Machine-learning estimates, not calculations

monoclinic HfO2, F_i–Li_i center by estimated HSE06 (remark: shallow levels aren't counted) => charge-state transition level (0/2-) under the CBM 0.01 eV
sapphire (Al2O3), Li_Al–H_i center by ML-estimated HSE06 (remark: shallow levels aren't counted) => charge-state transition level (+/0) under the CBM 7.19 eV